Rough figures, taken from calculations and perturbed at random

According to approximate HSE06, the Ba_Hf–Ba_Hf center in monoclinic hafnium dioxide (P2_1/c) (remark: the host may rearrange around Ba_Hf(0)) has an E_bind for Ba_Hf^0 + Ba_Hf^0 -> (Ba_Hf–Ba_Hf)^0 (energy released on pairing) of 1.87 eV.